# A fitted model's guesses for known or invented materials

We ran an ML model of the study of a defect (r2SCAN, against HSE06's band edges) on H in an interstitial position in aluminum gallium oxide Al$_3$Ga$_5$O$_{12}$ (Ia$\bar{3}$d) (remark: further charges may be stable) and found that its defect formation energy at mid-gap under the most favorable growth conditions is 0.51 eV.
When Re solute in Cu at 800 K is calculated with ML-DFT-r2SCAN, the free energy change per solute atom on segregation from the bulk to grain boundaries is -0.26 eV.
We ran ML-DFT-r2SCAN on intermetallic Y$_3$Ag$_4$Sn$_4$ (C2/m) and found that its plasma frequency ω$_p$ is 2.97 eV.
We ran ML-DD-RSH-CAM on H in an interstitial position in lutetium tungsten oxide Lu$_2$WO$_6$ (P2/c) (remark: further charges may be stable) and found that its acceptor level (0/-1) above E$_v$ is 5.39 eV.